{"compound": "V6NiZn", "space_group": "Pm-3", "method": "ML-r2SCAN meta-GGA", "B0 [GPa]": 183}
{"compound": "AlSb0.5P0.5/Ga0.25Al0.75Sb grown on InP(001)", "method": "ML-HSE06+SOC", "remark": "this method failed a lab check", "valence band offset Ev(first layer) − Ev(second layer) [eV]": -0.7}
{"compound": "Zn3BeTe4", "space_group": "I-42m", "system": "Zn on Te's site", "method": "ML-r2SCAN with HSE06 band edges", "remark": "further charges may be stable", "(0/1-) thermodynamic transition level above the valence band edge [eV]": 1.5}
{"compound": "SiO2", "space_group": "C2/c", "system": "As on Si's site", "method": "ML-HSE06 hybrid DFT", "remark": "further charges may be stable", "(1+/0) thermodynamic transition level above the valence band edge [eV]": 4.4}
{"compound": "amorphous SiO2/HfO2 with an oxide layer of 50% Pa and 50% Rb, at 3.6×10¹⁴ cations/cm²", "method": "ML-r2SCAN meta-GGA", "remark": "a learned potential made the glass; this method failed a lab check; the HfO2 is largely crystalline", "ΔVT [V]": -0.95}
{"compound": "Cl4SeTl6(101) surface", "space_group": "#128", "system": "from the bulk band edges", "method": "ML-HSE06 hybrid DFT", "ionization potential [eV]": 5.0}
{"compound": "Pb0.5Sr0.5HfO3/LaSc0.75Al0.25O3 grown on Ba0.5Ca0.5ZrO3(001)", "method": "an ML model of a dielectric-dependent hybrid+SOC", "remark": "this method failed a lab check", "conduction band offset Ec(second layer) − Ec(first layer) [eV]": 1.3}
{"compound": "Cs7H7Mg5O29S11", "space_group": "#2", "method": "ML-r2SCAN meta-GGA", "ΔEf [eV per atom]": -1.8}
{"compound": "CrIn3Ir2Ta2", "space_group": "#38", "method": "ML-r2SCAN meta-GGA", "ΔEf [eV per atom]": -0.2}
{"compound": "half-Heusler NbFeSb(110) grown on monoclinic HfS3(001)", "method": "ML-r2SCAN+rVV10 with HSE06 band edges", "valence band offset Ev(film) − Ev(substrate) [eV]": 0.9}
{"compound": "BeGa2Te2", "space_group": "P-4m2", "system": "Be on Ga's site, in the growth that favours it most", "method": "ML-r2SCAN+rVV10 with HSE06 band edges", "remark": "further charges may be stable", "defect formation energy E^f for a mid-gap Fermi level [eV]": -0.1}
{"compound": "La4GeSi3", "space_group": "Cm", "system": "(11-1) surface", "method": "ML-DFT (PBEsol)", "electron work function [eV]": 2.6}
{"compound": "C6H2N3O7Tl", "space_group": "P21/c", "method": "ML-r2SCAN meta-GGA", "electronic part of the relative permittivity at the r²SCAN level": 3.5}
{"compound": "Ba2CdCl4I4O24Pd", "space_group": "#14", "method": "ML-r2SCAN meta-GGA", "ΔEf [eV per atom]": -0.7}
{"compound": "CaAl2CdB2Se2O6", "space_group": "P-1", "method": "ML-r2SCAN meta-GGA", "effective mass (holes) [m_e]": 2.8}
{"compound": "Pd(001) deposited on monazite-type LaPO4(001)", "method": "ML-r2SCAN+rVV10 with HSE06 band edges", "ΦBn [eV]": 3.9}